monoclinic Sr2AlGeP in P2_1/m, Sb-for-Ge substitution (Sb_Ge) by ML-r²SCAN+rVV10 with HSE06 band edges (remark: further charges may be stable) → transition level above valence band (0/-1) 0.8 eV
YCa3Be4Ge4 in P-3m1, (0001) surface by ML-PBEsol → surface energy 1.1 J/m2
BeI2·2H2O in C2/m by ML-r²SCAN+rVV10 → electron effective mass 0.5 m_e
monoclinic BeGa15As15Se in Cm by ML-r2SCAN → electronic permittivity by r2SCAN 11
tetragonal Mg7AlSn8F48 in I4/mmm by ML-r²SCAN0 → predicted band gap 1.4 eV
Mn2GaCr3S8 in R-3m by ML-r2SCAN → static dielectric constant 12
tetragonal Ba6NaZn3Cd3In5 in P-4m2, neutral Cd vacancy (V_Cd), at the Cd-rich extreme by ML-r2SCAN → formation energy 0.7 eV
In0.6875Ga0.3125As0.75Sb0.25/In0.8125Al0.125Ga0.0625As0.75Sb0.25 on a (110) GaSb substrate by ML-HSE06+SOC (remark: this method failed a lab check) → hole barrier from the first layer into the second 0.1 eV
CaZrO3/Bi0.5La0.5LuO3 on a (001) SrSnO3 substrate by an ML model of a dielectric-dependent hybrid+SOC (remark: this method failed a lab check) → electron barrier from the first layer into the second -0.8 eV
monoclinic K2Pt(CN)4I2 in C2/c by ML-HSEsol → predicted band gap 2.7 eV
Na3AgS2 in Ibam, Na on Ag's site by ML-HSE06 (remark: further charges may be stable) → transition level above valence band (+1/0) 0.1 eV
K4MgU3S6O6 in P1 by ML-r2SCAN → bulk modulus 32 GPa
hcp Lu (10-10)/hexagonal BN (0001) junction by ML-r²SCAN+rVV10 (remark: this method failed a lab check) → work of separation 0.5 J/m²
orthorhombic Ba2ZrOSe3 in Immm, (011)-oriented surface by ML-r²SCAN+rVV10 → ionization potential 4.7 eV
orthorhombic UIrGe in Pnma, (101)-oriented surface by an ML model of the study of adsorption in HSE06+D4 (starting from r²SCAN+rVV10's structures) → adsorption energy of H by HSE06+D4 -0.6 eV
monoclinic Y6SnGe2Te3 in C2/m by ML-HSE06 → predicted band gap 0.0 eV
rhombohedral Ti3In2Sb2O in R-3m by ML-r²SCAN+rVV10, from the Fermi surface → mean plasma frequency 2.7 eV
pyrochlore La2Sn2O7 (100) contacted by cubic TmAu (111) by ML-r²SCAN+rVV10 with HSE06 band edges (remark: this method failed a lab check; 4f levels left out) → electron barrier 0.1 eV
zinc-blende barium monosulfide, La-for-Ba substitution (La_Ba), growth conditions giving the lowest defect formation energy by ML-r²SCAN with HSE06 band edges (remark: further charges may be stable) → formation energy with Fermi level in mid gap -0.5 eV
amorphous Ge55As13Te24S8 (at.%) by ML-r²SCAN with HSE06's shift (remark: a learned potential made the glass; this method failed a lab check) → predicted Tauc gap 0.4 eV
CuAu (101)/β-gallia-structured Ga2O3 (010) interface by ML-r²SCAN+rVV10 with HSE06 band edges → electron barrier 1.5 eV
Sn2Nb2O7 in C2/m by ML-r2SCAN → electronic permittivity 5.7
rhombohedral AlNbC2 in R-3m by ML-PBEsol → resistivity at 300 K 39 μΩ cm
ZnSe0.125S0.875/Ga0.25Al0.75P on a (110) GaP substrate by ML-HSE06+SOC (remark: this method failed a lab check) → hole barrier from the first layer into the second -0.7 eV